InF3 (10-14) contacted by Pt (111), coincidence cell 2 / ML-r2SCAN+rVV10 with HSE06 band edges (remark: this method failed a lab check) / electron barrier: 2.2 eV
CdZnTe2 (100) [zincblende (110)] contacted by FePt (001) / ML-r2SCAN+rVV10 with HSE06 band edges (remark: this method failed a lab check) / electron barrier: 0.5 eV
Pm-3m ThRh3(100) on I4/mcm SrS2(112) / ML-r2SCAN+rVV10 with HSE06 band edges (remark: this method failed a lab check) / electron barrier: 1.2 eV
Ge2As2Te5 (0001) contacted by TiN (100) / ML-r2SCAN+rVV10 with HSE06 band edges (remark: this method failed a lab check) / electron barrier: -0.2 eV
orthorhombic CaSnO3 (100) contacted by ScRh3 (110) / ML-r2SCAN+rVV10 with HSE06 band edges (remark: this method failed a lab check) / electron barrier: 0.5 eV
I4/mmm WSi2(001) on F-43m GaP(110) / ML-r2SCAN+rVV10 with HSE06 band edges (remark: this method failed a lab check) / electron barrier: 1.3 eV
Pm-3m HoTl(110) on I-43d Bi4Si3O12(110) / ML-r2SCAN+rVV10 with HSE06 band edges (remark: this method failed a lab check; 4f levels left out) / electron barrier: 1.7 eV
CaPtF6 (01-12) contacted by Mo (100) / ML-r2SCAN+rVV10 with HSE06 band edges (remark: this method failed a lab check) / electron barrier: 1.3 eV
Ba4Ta2O9 (0001) contacted by WB2 (0001) / ML-r2SCAN+rVV10 with HSE06 band edges (remark: this method failed a lab check) / electron barrier: 4.9 eV
Ag2BaGeS4 (110) contacted by Pd (110) / ML-r2SCAN+rVV10 with HSE06 band edges (remark: this method failed a lab check) / electron barrier: 1.1 eV
BiOCl (001) contacted by Re (10-11) / ML-r2SCAN+rVV10 with HSE06 band edges (remark: this method failed a lab check) / electron barrier: -0.3 eV
BeO (10-10) contacted by MoP2 (111) / ML-r2SCAN+rVV10 with HSE06 band edges (remark: this method failed a lab check) / electron barrier: 5.2 eV
Cmmm Ta5B6(010) on F-43m YNiSb(110) / ML-r2SCAN+rVV10 with HSE06 band edges (remark: this method failed a lab check) / electron barrier: 0.1 eV
rhombohedral BaTiO3 (11-20) contacted by NiGe (101) / ML-r2SCAN+rVV10 with HSE06 band edges (remark: this method failed a lab check) / electron barrier: 0.3 eV
YScO3 (110) contacted by IrSi (010) / ML-r2SCAN+rVV10 with HSE06 band edges (remark: this method failed a lab check) / electron barrier: 2.6 eV
YTaO4 (001) contacted by Au (111), coincidence cell 2 / ML-r2SCAN+rVV10 with HSE06 band edges (remark: this method failed a lab check) / electron barrier: 1.7 eV
KSmS2 (10-14) contacted by TiGe2 (001) / ML-r2SCAN+rVV10 with HSE06 band edges (remark: this method failed a lab check; 4f levels left out) / electron barrier: 0.8 eV
cubic BN (100) contacted by WP2 (010), coincidence cell 2 / ML-r2SCAN+rVV10 with HSE06 band edges (remark: this method failed a lab check) / electron barrier: 3.2 eV
rhombohedral CuAlO2 (01-12) contacted by cubic La (100) / ML-r2SCAN+rVV10 with HSE06 band edges (remark: this method failed a lab check) / electron barrier: 1.1 eV
Pm-3m LiTl(110) on F-43m AlAs(110), fit 3 / ML-r2SCAN+rVV10 with HSE06 band edges (remark: this method failed a lab check) / electron barrier: 0.8 eV
AgLuOS (001) (P4/nmm) contacted by YPd3 (111) / ML-r2SCAN+rVV10 with HSE06 band edges (remark: this method failed a lab check) / electron barrier: 1.0 eV
Sr2Ta2O7 (010) contacted by WSi2 (001) / ML-r2SCAN+rVV10 with HSE06 band edges (remark: this method failed a lab check) / electron barrier: 0.0 eV
BaBr2 (001) contacted by MoC (11-20) / ML-r2SCAN+rVV10 with HSE06 band edges (remark: this method failed a lab check) / electron barrier: 1.6 eV
4H SiC (11-20) contacted by NiSb2 (110) / ML-r2SCAN+rVV10 with HSE06 band edges (remark: this method failed a lab check) / electron barrier: 1.6 eV
Pm-3m MgAu(110) on P3121 Te(10-10) / ML-r2SCAN+rVV10 with HSE06 band edges (remark: this method failed a lab check) / electron barrier: 0.2 eV
BaAgP (11-20) contacted by In (101) / ML-r2SCAN+rVV10 with HSE06 band edges (remark: this method failed a lab check) / electron barrier: 0.3 eV
P21/c Pt5Se4(001) on R-3m CuAlO2(01-12) / ML-r2SCAN+rVV10 with HSE06 band edges (remark: this method failed a lab check) / electron barrier: 2.3 eV
RbI (100) contacted by Ti5Se4 (110) / ML-r2SCAN+rVV10 with HSE06 band edges (remark: this method failed a lab check) / electron barrier: 1.5 eV
AlGaN2 (010) [wurtzite (10-10)] contacted by PdCoO2 (01-12) / ML-r2SCAN+rVV10 with HSE06 band edges (remark: this method failed a lab check) / electron barrier: 2.4 eV
rhombohedral GeTe (11-20) contacted by Ta (110) / ML-r2SCAN+rVV10 with HSE06 band edges (remark: this method failed a lab check) / electron barrier: 0.5 eV
PbZrO3 (100) contacted by Ni3Sn4 (100) / ML-r2SCAN+rVV10 with HSE06 band edges (remark: this method failed a lab check) / electron barrier: 1.8 eV
TlBiTe2 (0001) contacted by Nb (110) / ML-r2SCAN+rVV10 with HSE06 band edges (remark: this method failed a lab check) / electron barrier: -0.5 eV